Properties predicted by machine learning for real and hypothetical materials.

Crystal & Theory & Remark & Work of separation [J/m²] \\
\hline
tetragonal barium hydride chloride (001) grown on rhombohedral NaTlO2(10-14) & ML-r2SCAN+rVV10 & this method failed a lab check & 0.39 \\
tetragonal indium(001) grown on titanium disilicide (010) [Cmcm] & ML-r2SCAN+rVV10 & this method failed a lab check & 1.88 \\